Estimated by a model fitted to DFT

3C-SiC, Cl on C's site next to S on C's site / ML-predicted HSE06 / binding energy for Cl_C(+3) + S_C(+2) → Cl_C–S_C(+5) -2.46 eV
diamond, Sb_C-Be_i pair / surrogate HSE06 / defect-pair binding energy for Sb_C(+1) + Be_i(0) → Sb_C–Be_i(+1) 0.33 eV
wurtzite GaN, Ge on Ga's site next to interstitial Mn / estimated HSE06 / complex binding energy, Ge_Ga(+1) + Mn_i(+1) → Ge_Ga–Mn_i(+2) -0.45 eV
cubic BN, Se on N's site next to Si on B's site / estimated HSE06 / binding energy for all-neutral constituents 2.19 eV
InGaZnO4 [P2/m], As atom occupying an In site next to Ga substituting for In, an ordered alloy / surrogate HSE06 (remark: shallow levels aren't counted) / location of ε(+2/0) above the valence band edge 2.49 eV
bulk 2H-MoS2, Lu in interstitial configuration [+3] / ML-predicted HSE06 / migration barrier 1.44 eV
2H-WS2 [P63/mmc], Be on W's site next to interstitial H / estimated HSE06 / binding energy (positive if they attract) (Be_W(-2) + H_i(+1) → Be_W–H_i(-1)) 1.99 eV
diamond cubic Si [Fd-3m], nearest-neighbor pair of zinc in place of one silicon atom and rhenium replacing a silicon atom / estimated HSE06 / energy lowering upon pairing, Re_Si(+1) + Zn_Si(-2) → Re_Si–Zn_Si(-1) 1.73 eV
zinc-blende AlAs, I_As-Si_Al complex / ML-HSE06 / binding energy (positive if they attract) (I_As(0) + Si_Al(+1) → I_As–Si_Al(+1)) 0.37 eV
monoclinic HfO2, 1NN complex of F on the O sublattice with the Mn interstitial / ML-predicted HSE06 / binding energy of the complex formed via F_O(+1) + Mn_i(+2) → F_O–Mn_i(+3) -0.4 eV
β-Ga<sub>2</sub>O<sub>3</sub> [C2/m], Zn-for-Ga substitution neighboring the vanadium interstitial / surrogate HSE06 (remark: shallow levels aren't counted) / transition level above valence band (+1/0) 3.65 eV
zincblende ZnTe [#216], diffusion of interstitial vanadium, q = +3 / ML-estimated r2SCAN / migration barrier 1.03 eV
rutile TiO2, vacancy-mediated Ga_O (V_O partner) in charge state -1 / estimated r2SCAN / migration barrier 2.5 eV
zinc-blende InP [F-43m], B substituting for In paired with Se in place of one P atom / surrogate HSE06 / E_B (neutral) 0 eV
wurtzite AlN [P63mc], interstitial C atom adjacent to a single O atom replacing N / ML-predicted HSE06 / binding energy evaluated at mid-gap 0.7 eV
SnO2 [P42/mnm], interstitial W atoms [+4], rutile / surrogate r2SCAN / energy barrier for diffusion (excluding formation) 1.55 eV